# Estimates from a network trained on simulations for known or invented materials (not first-principles results)

| Crystal | Functional | Remark | Interfacial work of separation [J/m²] |
|---|---|---|---|
| bilayer Cu3Se2O6Cl2 | ML-r2SCAN+rVV10 | this method failed a lab check | 0.27 |
| two-layer LuSBr | ML-r2SCAN+rVV10 | this method failed a lab check | 0.22 |
| two-layer HgCdAsI | ML-r2SCAN+rVV10 | this method failed a lab check | 0.32 |
| two-layer CdI2O6 | ML-r2SCAN+rVV10 | this method failed a lab check | 0.79 |
| two-layer BaNb2F12 | ML-r2SCAN+rVV10 | this method failed a lab check | 0.29 |
| two-layer ScAsSe4 | ML-r2SCAN+rVV10 | this method failed a lab check | 0.27 |
| bilayer CrSBr | ML-r2SCAN+rVV10 | this method failed a lab check | 0.24 |
| two-layer MgMoTeO6 | ML-r2SCAN+rVV10 | this method failed a lab check | 0.51 |
| two-layer Ni2AsTe2 | ML-r2SCAN+rVV10 | this method failed a lab check | 0.38 |
| two-layer CaB2N2H10 | ML-r2SCAN+rVV10 | this method failed a lab check | 0.28 |
| two-layer FeCoS4 | ML-r2SCAN+rVV10 | this method failed a lab check | 0.68 |
| two-layer LaTe2S | ML-r2SCAN+rVV10 | this method failed a lab check | 0.38 |
| two-layer In2SeTe | ML-r2SCAN+rVV10 | this method failed a lab check | 0.25 |
| two-layer TcO3F | ML-r2SCAN+rVV10 | this method failed a lab check | 0.28 |
| two-layer SiTe | ML-r2SCAN+rVV10 | this method failed a lab check | 0.30 |
| two-layer FeI2 | ML-r2SCAN+rVV10 | this method failed a lab check | 0.22 |
| two-layer B2S2O9 | ML-r2SCAN+rVV10 | this method failed a lab check | 0.24 |
| two-layer VSe2Br2 | ML-r2SCAN+rVV10 | this method failed a lab check | 0.23 |
| bilayer Li2Hf(OH)6 | ML-r2SCAN+rVV10 | this method failed a lab check | 0.50 |
| bilayer InSeBr | ML-r2SCAN+rVV10 | this method failed a lab check | 0.20 |
| bilayer TaRhSe4 | ML-r2SCAN+rVV10 | this method failed a lab check | 0.34 |
| two-layer LuOI | ML-r2SCAN+rVV10 | this method failed a lab check | 0.26 |
| two-layer MgGa2S4 | ML-r2SCAN+rVV10 | this method failed a lab check | 0.25 |
| two-layer Au2Te3Ge10 | ML-r2SCAN+rVV10 | this method failed a lab check | 0.39 |
| bilayer CaHCl | ML-r2SCAN+rVV10 | this method failed a lab check | 0.36 |
| two-layer CuC2NH2Cl | ML-r2SCAN+rVV10 | this method failed a lab check | 0.29 |
| two-layer OsNbS4 | ML-r2SCAN+rVV10 | this method failed a lab check | 0.37 |
| two-layer CuB2GeH2Br | ML-r2SCAN+rVV10 | this method failed a lab check | 0.26 |
| bilayer AgSi2I | ML-r2SCAN+rVV10 | this method failed a lab check | 0.28 |
| two-layer KInI4O12 | ML-r2SCAN+rVV10 | this method failed a lab check | 0.73 |
| two-layer MgIn2Se4 | ML-r2SCAN+rVV10 | this method failed a lab check | 0.26 |